Neural-network predictions for possibly hypothetical materials (not simulated directly):

compound  symmetry  system  functional  remark  result
TiGa7  I4/mmm  -  ML-r2SCAN meta-GGA  -  predicted band gap 0.0 eV
TiAuSn  P63mc, hexagonal  Au/Ti site exchange, charge: 0  ML-r2SCAN meta-GGA  -  energy to exchange two nearby atoms 1.3 eV
CaH2P2O7  C2/c, monoclinic  substitutional sulfur on the oxygen site (SO)  ML-r²SCAN with HSE06 band edges  further charges may be stable  transition level above valence band (+1/0) 1.5 eV
P21/c SrBiO3(10-1) on P-4m2 AlInAs2(100) [zincblende (110)]  -  -  ML-r²SCAN+rVV10 with HSE06 band edges  -  valence offset (film less substrate) -0.6 eV
CdGeAsP  Cc  Li on Cd's site  ML-HSE06 hybrid DFT  further charges may be stable  transition level above valence band (0/-1) 0.0 eV
SrSO3  P21/m, monoclinic  oxygen vacancy hopping, ion charge: -2, path: the easiest  ML-r²SCAN on a learned potential's paths  -  migration barrier 0.5 eV
Sr2Hf5N8  C2/m, monoclinic  -  ML-r2SCAN meta-GGA  -  predicted band gap 1.2 eV
amorphous P0.8Y0.2O2.3 on monolayer MoSe2  -  -  ML-r²SCAN with hybrid band edges  a learned potential made the glass; this method failed a lab check  electron barrier 2.7 eV
IrGa on top of InAlP2(110)  -  -  ML-r²SCAN with HSE06 band edges  this method failed a lab check  electron barrier 1.1 eV
Sc2Te3P2S3  Fddd  -  ML-HSE06 hybrid DFT  -  predicted band gap 0.7 eV
BeIn2SnN4  I-42m  (001) surface  ML-r2SCAN meta-GGA  -  surface energy 2.0 J/m2
monolayer GaSe on Cu3Au(111)  -  -  ML-r²SCAN+rVV10  -  unrelaxed work of separation 0.6 J/m²